Machine-learning estimates, not calculations

bulk 2H-WS2, Sr_W substitution next to substitutional Zr on the W sublattice
functional: ML-predicted HSE06
E_B (neutral): 0.98 eV

wurtzite AlN (space group P63mc), Co_i interstitial beside a vacancy on the N site
functional: ML-HSE06
pair binding energy (v_N(0) + Co_i(0) → v_N–Co_i(0)): 2.62 eV